# Predictions of a model fitted to DFT

ML-r2SCAN meta-GGA run on GaVMo₃S₈ in R3m, No. 160 finished: modulus of rigidity = 52 GPa
ML-r2SCAN with HSE06 band edges run on Ni3B on SiGe(001) (remark: this method failed a lab check) finished: Schottky barrier to the conduction band = 0.69 eV
ML-r2SCAN meta-GGA run on Cd2(SO4)(OH)2 in C2/c, (31-1) surface finished: γ_surf = 0.45 J/m2
ML-HSE06 with spin–orbit coupling run on Li₃Ag₉P₄S₁₆ in I4̄2m, No. 121 finished: valence-band hole effective mass = 1.55 m₀
ML-HSE06 hybrid DFT run on manganese orthogermanate in Pnma, No. 62, (110) slab, from the bulk band edges finished: ionization potential = 6.65 eV
ML-r2SCAN+rVV10 run on (Al₂O₃)₀.₂₄₃(La₂O₃)₀.₁₈₆(MgO)₀.₃(GeO₂)₀.₂₇₁ glass (remark: a learned potential made the glass) finished: formation energy E_f = -3.03 eV per atom
ML-r2SCAN+rVV10 run on C2/m Ga4GeO8(20-1) on P63/mmc GaSe(0001) (remark: this method failed a lab check) finished: work of separation W_sep = 0.22 J/m2
ML-HSE06 with spin–orbit coupling run on junction between AlSb and Mg₀.₈₇₅Cd₀.₁₂₅Se, strained to GaSb (001) (remark: this method failed a lab check) finished: valence band offset ΔEv (positive if lower in Cd₀.₁₂₅Mg₀.₈₇₅Se) = 1.95 eV
ML-r2SCAN meta-GGA run on InHfSbS5 in Pnma finished: valence-band hole effective mass = 1.31 m₀
ML-r2SCAN meta-GGA run on ZrTaN₃ in C222₁, No. 20, (501) slab finished: γ_surf = 1.57 J/m2
ML-r2SCAN meta-GGA run on K3BiSe3 in P213, neutral Se vacancy, Se-rich finished: energy of formation = 2.36 eV
ML-r2SCAN meta-GGA run on ScAlFe4Si5 in Pnnm finished: estimated band gap Eg = 0.00 eV